{"compound": "Sn₄CuMn₂HoS₂", "space_group": "Cmc2₁", "method": "ML-DFT-r2SCAN", "average volume per atom [Å3/atom]": 21}
{"compound": "Sr₂V₄SiGeW₂O₂₂", "space_group": "Pc", "method": "ML-DFT-r2SCAN", "average volume per atom [Å3/atom]": 13}
{"compound": "Co₂KSe₂", "space_group": "I4/mmm", "method": "ML-DFT-r2SCAN", "average volume per atom [Å3/atom]": 21}
{"compound": "SrPdTe", "space_group": "P63/mmc", "method": "ML-r2SCAN+rVV10", "average volume per atom [Å3/atom]": 26}